A fitted model's guesses for known or invented materials

With ML-r2SCAN, we obtain for ordered Al<sub>2</sub>Ge<sub>0.5</sub>Si<sub>0.5</sub>As<sub>2</sub> in P3m1 an average lattice thermal conductivity κ<sub>L</sub> at 300 K without isotope scattering (Boltzmann transport equation, r2SCAN) of 83 W/(m K).

Calculations on AlNbReO<sub>6</sub> in Fmmm with ML-r2SCAN yield an average lattice thermal conductivity κ<sub>L</sub> at 300 K without isotope scattering (Boltzmann transport equation, r2SCAN) of 15.0 W/(m K).

Calculations on SrHfSnS<sub>5</sub> in Imma with ML-r²SCAN+rVV10 yield an average lattice thermal conductivity κ<sub>L</sub> at 300 K without isotope scattering (Boltzmann transport equation, r2SCAN) of 1.63 W/(m K).

Calculations on Hf<sub>2</sub>MoO<sub>6</sub> in P-1 (at 300 K) with ML-r²SCAN+U yield a κ<sub>lat</sub> without phonon-isotope scattering of 20.5 W/(m K).

Calculations on BaLa2In2O7 in P42/mnm (at 300 K) with ML-r2SCAN yield a κ<sub>lat</sub> without phonon-isotope scattering of 2.29 W/(m K).

With ML-r2SCAN, we obtain for cadmium silicon phosphide in Pca2<sub>1</sub> (temperature: 300) an average lattice thermal conductivity κ<sub>L</sub> at 300 K without isotope scattering (Boltzmann transport equation, r2SCAN) of 11.3 W/(m K).

Calculations on BeCN<sub>2</sub> in I-42d (at 300 K) with ML-r2SCAN yield a κ<sub>lat</sub> without phonon-isotope scattering of 47 W/(m K).

With ML-r2SCAN, we obtain for TbAuO<sub>2</sub> in C2/m an average lattice thermal conductivity κ<sub>L</sub> at 300 K without isotope scattering (Boltzmann transport equation, r2SCAN) of 9.0 W/(m K).

Calculations on KGaAl2SnAs4 in P3m1 with ML-r²SCAN+rVV10 yield an average lattice thermal conductivity κ<sub>L</sub> at 300 K without isotope scattering (Boltzmann transport equation, r2SCAN) of 7.9 W/(m K).

Calculations on Mg5SeS4 in R3m (temperature: 300) with ML-r2SCAN yield an average lattice thermal conductivity κ<sub>L</sub> at 300 K without isotope scattering (Boltzmann transport equation, r2SCAN) of 21.2 W/(m K).

With ML-r2SCAN, we obtain for AcScV<sub>2</sub>O<sub>8</sub> in I-4m2 (at 300 K) a κ<sub>lat</sub> without phonon-isotope scattering of 1.73 W/(m K).

Calculations on YMnAlS<sub>4</sub> in Imma (at 300 K) with ML-r2SCAN yield a κ<sub>lat</sub> without phonon-isotope scattering of 3.8 W/(m K).

Calculations on Na<sub>2</sub>Ga<sub>2</sub>SeS<sub>2</sub> in C2/m with ML-r2SCAN yield an average lattice thermal conductivity κ<sub>L</sub> at 300 K without isotope scattering (Boltzmann transport equation, r2SCAN) of 2.63 W/(m K).

Calculations on CaZrSi<sub>6</sub>O<sub>15</sub>·2H<sub>2</sub>O in C2/m (temperature: 300) with ML-r2SCAN yield an average lattice thermal conductivity κ<sub>L</sub> at 300 K without isotope scattering (Boltzmann transport equation, r2SCAN) of 2.90 W/(m K).

Calculations on SbO(VO<sub>4</sub>) in P3m1 (at 300 K) with ML-r2SCAN yield a κ<sub>lat</sub> without phonon-isotope scattering of 5.2 W/(m K).

With ML-r2SCAN, we obtain for Si<sub>2</sub>O in P4<sub>2</sub>/ncm (temperature: 300) an average lattice thermal conductivity κ<sub>L</sub> at 300 K without isotope scattering (Boltzmann transport equation, r2SCAN) of 35 W/(m K).

With ML-r²SCAN+rVV10, we obtain for Si3P4 in P2 (temperature: 300) an average lattice thermal conductivity κ<sub>L</sub> at 300 K without isotope scattering (Boltzmann transport equation, r2SCAN) of 34 W/(m K).

With ML-r2SCAN, we obtain for KScWGe4N8 in Pmm2 (temperature: 300) an average lattice thermal conductivity κ<sub>L</sub> at 300 K without isotope scattering (Boltzmann transport equation, r2SCAN) of 23.3 W/(m K).

Calculations on C<sub>10</sub>H<sub>9</sub>BrN<sub>4</sub>OS in P-1 with ML-r2SCAN yield an average lattice thermal conductivity κ<sub>L</sub> at 300 K without isotope scattering (Boltzmann transport equation, r2SCAN) of 1.36 W/(m K).

With ML-r2SCAN, we obtain for sodium niobate in I4<sub>1</sub> (at 300 K) a κ<sub>lat</sub> without phonon-isotope scattering of 2.32 W/(m K).

With ML-r²SCAN+rVV10, we obtain for Rb<sub>3</sub>Sn<sub>2</sub>GeAu<sub>3</sub>Se<sub>9</sub> in P1 (temperature: 300) an average lattice thermal conductivity κ<sub>L</sub> at 300 K without isotope scattering (Boltzmann transport equation, r2SCAN) of 0.34 W/(m K).

With ML-r²SCAN+rVV10, we obtain for KNbTe<sub>2</sub> in P6<sub>3</sub>/mmc (temperature: 300) an average lattice thermal conductivity κ<sub>L</sub> at 300 K without isotope scattering (Boltzmann transport equation, r2SCAN) of 5.0 W/(m K).

Calculations on ordered Mg<sub>0.75</sub>Zn<sub>0.25</sub>S in I-42m with ML-r2SCAN yield an average lattice thermal conductivity κ<sub>L</sub> at 300 K without isotope scattering (Boltzmann transport equation, r2SCAN) of 17.4 W/(m K).

Calculations on Ba<sub>2</sub>SrGa<sub>2</sub>As<sub>4</sub> in C2/m (at 300 K) with ML-r²SCAN+rVV10 yield a κ<sub>lat</sub> without phonon-isotope scattering of 1.92 W/(m K).

Calculations on SrCu(CO<sub>3</sub>)F<sub>2</sub> in Ccc2 (at 300 K) with ML-r2SCAN yield a κ<sub>lat</sub> without phonon-isotope scattering of 1.50 W/(m K).

With ML-r2SCAN, we obtain for ordered Ba<sub>0.25</sub>Sr<sub>0.75</sub>La<sub>2</sub>SnO<sub>5</sub> in I4/mcm an average lattice thermal conductivity κ<sub>L</sub> at 300 K without isotope scattering (Boltzmann transport equation, r2SCAN) of 1.60 W/(m K).

With ML-r2SCAN, we obtain for SrLaCoO<sub>4</sub> in P2<sub>1</sub>/c an average lattice thermal conductivity κ<sub>L</sub> at 300 K without isotope scattering (Boltzmann transport equation, r2SCAN) of 2.79 W/(m K).

Calculations on Sr5La19Bi3S29 in P1 (temperature: 300) with ML-r2SCAN yield an average lattice thermal conductivity κ<sub>L</sub> at 300 K without isotope scattering (Boltzmann transport equation, r2SCAN) of 2.05 W/(m K).

Calculations on orthorhombic Hf2Pt2AlBi in Ima2 (300 K) with ML-r2SCAN yield a κ<sub>lat</sub> without phonon-isotope scattering of 7.7 W/(m K).

Calculations on Ca<sub>3</sub>NCl<sub>3</sub> in Pm-3m (at 300 K) with ML-r²SCAN+rVV10 yield a κ<sub>lat</sub> without phonon-isotope scattering of 5.4 W/(m K).

Calculations on RaAg<sub>2</sub>S<sub>2</sub> in I4<sub>1</sub>/amd (at 300 K) with ML-r²SCAN+rVV10 yield a κ<sub>lat</sub> without phonon-isotope scattering of 1.33 W/(m K).

Calculations on ordered Sr<sub>0.75</sub>Ca<sub>2.25</sub>Ti<sub>2</sub>O<sub>7</sub> in P2<sub>1</sub>2<sub>1</sub>2<sub>1</sub> (at 300 K) with ML-r2SCAN yield a κ<sub>lat</sub> without phonon-isotope scattering of 2.22 W/(m K).